Q: What does ML-r2SCAN+rVV10 give for PdPtS3O9 (Cc)?
A: The K_0 is 26.3 GPa.

Q: What does ML-r2SCAN meta-GGA give for Cr5GeB4N (P1)?
A: The K_0 is 198 GPa.

Q: What does ML-r2SCAN+rVV10 give for ZnHfCl6 (P-31c)?
A: The K_0 is 17.7 GPa.

Task: estimate the ML-r2SCAN meta-GGA result for the Cd3Pd–HfO2 interface (remark: a learned potential made the glass; this method failed a lab check).
Answer: effective work function 3.91 eV

Q: What does ML-r2SCAN meta-GGA give for the (101) face of TlTeSe2 (P-1)?
A: The meta-GGA (r2SCAN) adsorption energy for *S is 0.40 eV.

Q: What does ML-HSE06 hybrid DFT give for KBa2Ge3SbSe3S2 (P1)?
A: The predicted E_g is 1.47 eV.

Q: What does ML-r2SCAN with HSE06 band edges give for W vacancy in Sr2ZnWO6 (C2/c) (remark: further charges may be stable)?
A: The (0/−) acceptor level above the valence band is 1.72 eV.

Task: estimate the ML-HSE06 hybrid DFT result for the (118) face of gold(I) bromide (AuBr) (I41/amd) (from the bulk band edges).
Answer: E_vac − E_VBM 6.26 eV

Q: What does ML-r2SCAN meta-GGA give for BaCaMg5In2Pd2 (P4/mmm)?
A: The K_0 is 41.3 GPa.

Q: What does ML-r2SCAN meta-GGA give for a NbRh contact to AlSb(110)?
A: The interfacial energy per unit area (γ_int) is 0.24 J/m2.

Task: estimate the ML-r2SCAN+rVV10 result for Na2AgGaBi2 (P3m1).
Answer: elastic shear modulus 15.9 GPa

Task: estimate the ML-r2SCAN meta-GGA result for U4Co4ScAl (P4/m).
Answer: predicted E_g 0.00 eV